Machine-learning estimates, not calculations

crystal  method  remark  work of separation [J/m²]
4H SiC(10-10) on top of hexagonal BaNiO3(11-20)  ML-r2SCAN+rVV10  -  2.85
tetragonal AlInAs2(112) [zincblende (110)] on top of cubic CdS(110)  ML-r2SCAN+rVV10  -  1.42
Ta2Si(101) (CuAl2 structure)/Ir(111) interface  ML-r2SCAN+rVV10  this method has passed no lab check, and failed one on pairs that react  5.07
Im-3m W(110) on Fm-3m La(100)  ML-r2SCAN+rVV10  -  3.04
I4/mmm NbPd3(001) on Fm-3m Li2O(111)  ML-r2SCAN+rVV10  this method failed a lab check: work of separation  1.37
cubic NiAl(110) on top of CsCl-type LiTl(100)  ML-r2SCAN+rVV10  -  1.56
R-3c LaCuO3(01-12) on P42/mnm GeO2(100)  ML-r2SCAN+rVV10  this method failed a lab check: work of separation  0.89
fcc Pb(111) on top of kagome CoSn(0001)  ML-r2SCAN+rVV10  -  2.04
I4/mmm In(110) on Pmn21 Cu2MgSiSe4(010)  ML-r2SCAN+rVV10  this method failed a lab check: work of separation  0.44
ZrSi2-type HfGe2(001) on top of rhombohedral CaPdF6(01-12)  ML-r2SCAN+rVV10  this method failed a lab check: work of separation  2.64
B2 VTc(110) on top of cubic CaSe(100)  ML-r2SCAN+rVV10  this method failed a lab check: work of separation  1.31
tetragonal Zr2Ni(101) on top of A15 Nb3Au(100)  ML-r2SCAN+rVV10  -  3.97
trigonal Sb2Te(0001) on top of tetragonal MnAl(001)  ML-r2SCAN+rVV10  -  1.67
hexagonal NbN(10-11) on top of rhombohedral SnSb2Te4(0001)  ML-r2SCAN+rVV10  this method failed a lab check: work of separation  1.79
La(001) on PdSi(111) (MnP structure)  ML-r2SCAN+rVV10  this method has passed no lab check, and failed one on pairs that react  2.9
MgF2(101) (rutile structure)/Zr(0001) interface  ML-r2SCAN+rVV10  this method failed a lab check: a work of adhesion's change between two substrates  1.17
hexagonal Ti5Si3(10-10) on top of tetragonal MnIr(112)  ML-r2SCAN+rVV10  -  4.66
tetragonal Y2BiO2(103) on top of bcc Nb(100)  ML-r2SCAN+rVV10  -  2.3
hexagonal SrAgP(10-12) on top of orthorhombic KCuO2(010)  ML-r2SCAN+rVV10  -  0.91
kagome CoSn(10-10) on top of tetragonal Ag2BaGeS4(100)  ML-r2SCAN+rVV10  this method failed a lab check: work of separation  1.36
hexagonal Ti(10-10) on top of cubic RuAl(110)  ML-r2SCAN+rVV10  -  4.56
TiSi2(111) [Fddd] on top of cubic ErSb(100)  ML-r2SCAN+rVV10  -  1.23
RhSi(110) (FeSi structure)/Rh(111) interface  ML-r2SCAN+rVV10  this method has passed no lab check, and failed one on pairs that react  4.02
hexagonal MnSb(10-10) on top of hexagonal Ru(10-10)  ML-r2SCAN+rVV10  -  3.27
cubic Nb3Ge(100) on top of hexagonal BN(0001)  ML-r2SCAN+rVV10  this method failed a lab check: work of separation  0.51
P4/mmm TiAlN2(001) [rock salt (100)] on Fd-3m LuIr2(100)  ML-r2SCAN+rVV10  -  2.96
hexagonal LiPd(0001) on top of cubic GaSb(110)  ML-r2SCAN+rVV10  this method failed a lab check: work of separation  1.67
bcc Ta(100) on top of α-CdP2(010)  ML-r2SCAN+rVV10  this method failed a lab check: work of separation  3.41
tetragonal Cu2HgSiTe4(001) on top of SiC(100) [F-43m]  ML-r2SCAN+rVV10  -  2.41
tetragonal TiAl(001) on top of trigonal MgI2(0001)  ML-r2SCAN+rVV10  this method failed a lab check: work of separation  0.42
cubic CaO(100) on top of cubic FeS2(100)  ML-r2SCAN+rVV10  -  0.56
orthorhombic CaTiO3(010) on top of perovskite YScO3(001)  ML-r2SCAN+rVV10  -  1.6